{"formula": "intermetallic Pd₅Al", "sg": "C2/m", "xc": "ML-r²SCAN", "mean interband ε2 from 800 to 2500 nm": 44}
{"formula": "Cd1 Cu2 Ge1 S1 Se3", "sg": "Cm", "xc": "ML-r2SCAN+rVV10", "zero point energy [meV/atom]": 29}
{"formula": "CdSc₂Se₄ (cadmium scandium selenide)", "sg": "I4̄2m", "xc": "ML-r2SCAN + SOC", "conduction spin splitting [meV]": 0}
{"formula": "Y₃MgN₂ (yttrium magnesium nitride)", "sg": "P6₃/mmc", "xc": "ML-r²SCAN", "states at the Fermi level [per eV per atom]": 0.38}
{"formula": "intermetallic Ca₄Co₃Pd", "sg": "P4/mmm", "xc": "ML-r²SCAN", "log moment slope with log volume": 0.6}
{"formula": "LiAuF₄ (lithium gold fluoride)", "sg": "C2/c", "case": "S_F", "xc": "ML-HSE06", "remark": "further charges may be stable", "transition level below conduction band (+1/0) [eV]": 2.5}
{"formula": "TlInTe2S6", "sg": "P-1", "xc": "ML-r2SCAN+rVV10 shifted to the HSE06 gap", "onset of direct absorption at 10 per μm [eV]": 2.1}
{"formula": "Br6 H24 Mn1 O8 P24 S2", "sg": "P1̄", "xc": "ML-r2SCAN+rVV10", "Debye temperature [K]": 235}
{"formula": "intermetallic Mg₃NbGa₃Mo", "sg": "C2/m", "xc": "ML-r²SCAN", "highest plasma frequency [eV]": 3.7}
{"formula": "NiV₂Cl₆ (nickel vanadium chloride)", "sg": "C2/m", "xc": "ML-r2SCAN+U", "volume [Å³/atom]": 22}
{"formula": "SrTl₂F₈ (strontium thallium fluoride)", "sg": "C2", "xc": "ML-r²SCAN", "size of hydrostatic d [pC/N]": 0.9}
{"formula": "Ca2YMn3O7", "sg": "Pmmm", "xc": "ML-r²SCAN", "states at Fermi level [per eV per atom]": 0.10}